Rough figures, taken from calculations and perturbed at random.

Evaluating the change in electron barrier height (ΔΦB,n) for the boron dopant replacing silicon at site 2 of atomic plane 3 (coordinated by 4 Si) at the interface between silicon and amorphous Ti0.50Si0.50, sample 22 with approximate r2SCAN (VASP, relaxed) gives about 0.62 eV.
What does approximate HSE06 hybrid DFT give for the trap level Et − Ev (3+/+) of the F_C–Ti_Si complex in 4H-carborundum (P63mc, No. 186)? about 1.53 eV.
Evaluating the trap level Et − Ev (0/2-) for the Al_La–O_i complex in hexagonal lanthanum(III) oxide with approximate HSE06 hybrid DFT gives about 2.1 eV.
In the approximate HSE06 hybrid DFT description of the P_Ge–H_i complex in zincblende SiGe (chemically ordered alloy), the binding energy (neutral defects, positive means attraction) is about 1.66 eV.
If you need the valence band offset ΔEv (positive if lower in AlAs0.875P0.125) for the Al0.75In0.25As/AlP0.125As0.875 heterojunction on Al0.875Ga0.125As(001), approximate HSE06 with spin–orbit coupling gives about 0.41 eV.
For a hexagonal Zr(0001) contact to orthorhombic perovskite YScO3(110) (remark: this method failed a lab check: a barrier's change between two metals on one substrate), we find the approximate r2SCAN+rVV10 with HSE06 band edges Schottky barrier to the conduction band to be 2.1 eV.
This section concerns migration of the H interstitial in cuprite dicopper oxide (Pn-3m, No. 224, +1 charge state), whose migration barrier in all three dimensions in approximate r2SCAN meta-GGA is about 0.31 eV.
[approximate r2SCAN meta-GGA] The segregation energy at the most favorable site for a solid solution of palladium in molybdenum at a temperature of 900 K is -1.6 eV.
Approximate HSE06 hybrid DFT predicts the binding energy (Ga_In^{0} + Ge_In^{+} -> (Ga_In–Ge_In)^{+}, positive means attraction) for the Ga_In–Ge_In complex in c-indium sesquioxide to be about -0.32 eV.
Note on migration of the O interstitial in β-trisilicon tetranitride (P63/m, No. 176, neutral): energy barrier for migration along [0 0 1] with approximate HSE06 hybrid DFT is about 1.16 eV.
The migration barrier in all three dimensions that approximate r2SCAN meta-GGA assigns to Au migration by the interstitial mechanism in In2O3 (Ia-3, bixbyite, charge +1) is 1.0 eV.
